ML estimates for materials that may not exist (not first-principles results)

LaPt2 contact on CdSe (10-10) | ML-r2SCAN | interface energy per unit area: -0.3 J m⁻²
PdFe8B8 (Immm, orthorhombic) | ML-r2SCAN | shear modulus G: 138 GPa
Fm-3m Pd(110) on Pbca ZnSb(100) | ML-r2SCAN+rVV10 with HSE06 band edges (remark: this method failed a lab check) | n-type Schottky barrier height: 0.6 eV
Th2Mg3Zr4Sc16Ag8 (R3m) | ML-r2SCAN | incompressibility: 71 GPa